Surrogate-model predictions

We ran ML-HSE06 on vacancy-mediated Sn_C (V_C partner) with charge -2 in SiC (3C) and found that its migration barrier is 5.39 eV.